Rough figures, taken from calculations and perturbed at random

crystal	space group	case	theory	remark	result
baddeleyite (O2Zr)	-	vacancy–nitrogen defect pair (VO–NO)	approximate hybrid DFT (HSE06)	-	association energy ((N_O–V_O)^- formed from N_O^- + V_O^0, energy released on pairing) -0.17 eV
2H-AlN	-	sulfur–lithium defect pair (SN–LiAl)	approximate hybrid DFT (HSE06)	-	association energy ((Li_Al–S_N)^2+ formed from Li_Al^+ + S_N^+, energy released on pairing) 1.11 eV
β-Ga2O3	C2/m, #12	vacancy–magnesium defect pair (VGa–MgGa)	approximate hybrid DFT (HSE06)	Mg_Ga–v_Ga(+1) can rearrange into a lower defect; the host may rearrange around Mg_Ga–v_Ga(+1); Mg_Ga–v_Ga can rearrange into a lower defect; v_Ga(+1) can rearrange into a lower defect; the host may rearrange around v_Ga(+1); v_Ga can rearrange into a lower defect	association energy ((Mg_Ga–V_Ga)^+ formed from Mg_Ga^0 + V_Ga^+, energy released on pairing) 0.45 eV
HfO2	Pca21	F on O's site next to interstitial H	approximate hybrid DFT (HSE06)	-	association energy ((F_O–H_i)^2+ formed from F_O^+ + H_i^+, energy released on pairing) -0.51 eV
α-Al2O3	-	oxygen–aluminum divacancy (VO–VAl)	approximate hybrid DFT (HSE06)	v_Al–v_O(+3) can rearrange into a lower defect; the host may rearrange around v_Al–v_O(+3); the host may rearrange around v_Al(+1); v_Al can rearrange into a lower defect	association energy ((V_Al–V_O)^3+ formed from V_Al^+ + V_O^2+, energy released on pairing) 0.89 eV
zinc-blende InP	-	hydrogen–carbon defect pair (H_i–C_P)	approximate hybrid DFT (HSE06)	-	association energy ((C_P–H_i)^0 formed from C_P^- + H_i^+, energy released on pairing) 1.22 eV
zinc-blende AsGa	F-43m, #216	gallium–boron defect pair (GaAs–BGa)	approximate hybrid DFT (HSE06)	B_Ga–Ga_As can rearrange into a lower defect	association energy ((B_Ga–Ga_As)^+ formed from B_Ga^0 + Ga_As^+, energy released on pairing) 0.69 eV
2H-Se2W	P63/mmc, #194	hydrogen–chlorine defect pair (H_i–Cl_Se)	approximate hybrid DFT (HSE06)	-	association energy (Fermi level at the valence band maximum, energy released on pairing) -0.46 eV
HfZrO4	Pc	Ti on Hf's site next to Y on Hf's site, an ordered alloy	approximate hybrid DFT (HSE06)	-	association energy ((Ti_Hf–Y_Hf)^0 formed from Ti_Hf^0 + Y_Hf^0, energy released on pairing) 0.27 eV
4H-CSi	-	beryllium–aluminum defect pair (BeSi–AlSi)	approximate hybrid DFT (HSE06)	-	association energy ((Al_Si–Be_Si)^- formed from Al_Si^- + Be_Si^0, energy released on pairing) 0.21 eV
Si-I	-	indium–vacancy pair (VSi–InSi)	approximate hybrid DFT (HSE06)	-	association energy (neutral defects, energy released on pairing) 2.69 eV
hexagonal GaN	-	cadmium–beryllium defect pair (CdGa–BeGa)	approximate hybrid DFT (HSE06)	-	association energy ((Be_Ga–Cd_Ga)^- formed from Be_Ga^- + Cd_Ga^0, energy released on pairing) 0.2 eV